Machine-learning estimates, not calculations

According to ML-predicted r²SCAN+rVV10, cubic Pb(100) with a hexagonal Hf5Si3(10-10) overlayer has a work of separation of 2.3 J/m2. At the ML-predicted r²SCAN+rVV10 level, hexagonal ZrTe(11-20) with a tetragonal TiGa3(101) overlayer shows a work of separation of 2 J/m2. According to ML-predicted r²SCAN+rVV10, P4/mmm TiAlN2(001) [rock salt (100)] on Pnnm Ti2Se(100) has a work of separation of 2.2 J/m2. According to ML-predicted r²SCAN+rVV10, the LaAlO3(10−10)/Ag(111) interface (remark: this method failed a lab check: a work of adhesion's change between two substrates) has a work of separation of 0.7 J/m2. According to ML-predicted r²SCAN+rVV10, tetragonal LuPO4(100) with a cubic RhSi(111) overlayer (remark: this method failed a lab check: work of separation) has a work of separation of 0.8 J/m2. At the ML-predicted r²SCAN+rVV10 level, cubic SrSe(100) with an orthorhombic ZnCl2(010) overlayer shows a work of separation of 0.8 J/m2. According to ML-predicted r²SCAN+rVV10, tetragonal Pd4Se(110) with a cubic NbIr3(110) overlayer has a work of separation of 5.3 J/m2. According to ML-predicted r²SCAN+rVV10, Fm-3m Al(100) on P6/mmm SrAg5(0001) has a work of separation of 2.1 J/m2.